{"formula": "TlTe3 (110)", "sg": "Im-3m", "xc": "ML-r2SCAN+rVV10", "electron work function [eV]": 4.5}
{"formula": "Ba6Pd2N (10-11)", "sg": "P-6m2", "xc": "ML-r2SCAN", "electron work function [eV]": 2.3}
{"formula": "Na2RhP (150)", "sg": "Cmcm", "xc": "ML-PBEsol", "electron work function [eV]": 2.8}
{"formula": "WSbO5 (001)", "sg": "I-4m2", "xc": "ML-r2SCAN", "electron work function [eV]": 5.5}
{"formula": "Mo3Ga (210)", "sg": "Pm-3n", "xc": "ML-r2SCAN", "electron work function [eV]": 4.4}
{"formula": "Li2BaGe3 (0001)", "sg": "P6/mmm", "xc": "ML-r2SCAN", "electron work function [eV]": 2.5}
{"formula": "MnV2", "sg": "I4/mmm", "case": "(112) surface", "xc": "ML-r2SCAN", "electron work function [eV]": 3.8}
{"formula": "Y2Co14B (001)", "sg": "P4_2/mnm", "xc": "ML-r2SCAN", "electron work function [eV]": 3.8}